Estimates for ideal, clean interfaces

compound	method	remark	W_sep [J/m2]
Ti2GaN (0001)/Mo (110) junction	ML-r2SCAN+rVV10	-	5.73
Bi4Se3 (0001)/BaF2 (110) junction	ML-r2SCAN+rVV10	this method failed a lab check: work of separation	0.2
I4/mmm Ca4As2O(001) on P-4m2 Si3Ge(110) [diamond structure (100)]	ML-r2SCAN+rVV10	-	1.05
Pd3Te2 (010)/HfRu (111) junction	ML-r2SCAN+rVV10	-	3.48